ML-r2SCAN predicts that orthorhombic Gd$_{2}$UHfO$_{8}$ (space group #25) has a conduction-band effective mass of 8 m₀. ML-r2SCAN predicts that CdGa2O4 (space group R3m) has an average LTC at 300 K excluding isotope scattering, from r2SCAN Boltzmann transport calculations of 3.1 W/m·K. ML-r2SCAN predicts that the (130) facet of orthorhombic Sc$_{7}$AsS$_{5}$ (space group #63) has a specific surface energy of 0.8 J m⁻². ML-r2SCAN predicts that monoclinic Li$_{3}$Si$_{6}$Ag$_{2}$Ge$_{4}$P$_{15}$ (space group #5) has a G-modulus of 41 GPa. an ML model of a dielectric-dependent hybrid+SOC gives the interface of LaAl$_{0.75}$Y$_{0.25}$O$_{3}$ with La$_{0.5}$Y$_{0.5}$Al$_{0.25}$Sc$_{0.75}$O$_{3}$ grown on CaHfO$_{3}$(001) (remark: this method failed a lab check) an E$_{c}$(La$_{0.5}$Y$_{0.5}$Al$_{0.25}$Sc$_{0.75}$O$_{3}$) - E$_{c}$(LaAl$_{0.75}$Y$_{0.25}$O$_{3}$) of 0.2 eV. ML-HSE06 predicts that triclinic V$_{3}$SiMoS$_{3}$Br$_{6}$ (space group #1) has a predicted electronic band gap of 2.1 eV. ML-r2SCAN and HSE06 gives Ca2FeAsO6 (space group P4mm) a high-frequency dielectric constant ε$_{∞}$ of 4.0. ML-r2SCAN+rVV10 predicts that BaCO$_{3}$(001) deposited on MgAl$_{2}$Se$_{4}$(0001) (remark: this method failed a lab check) has a W$_{sep}$ of 0.2 J m⁻².